Surrogate-model predictions for real and hypothetical materials.

With ML-r²SCAN, we obtain for SrCuBr5 (space group C2/c, monoclinic) an electron DOS effective mass of 4 m₀.

With ML-HSE, we obtain for Ba(BF4)2 (space group C2/m, monoclinic) an estimated fundamental gap including spin–orbit effects of 9.1 eV.